Estimated by a model fitted to DFT

compound  method  work per unit area to separate the interface into two free surfaces [J m⁻²]
AlGaN<sub>2</sub> (100) [wurtzite (11-20)] covered by Cu<sub>3</sub>NbS<sub>4</sub> (110)  estimated r2SCAN+rVV10  0.95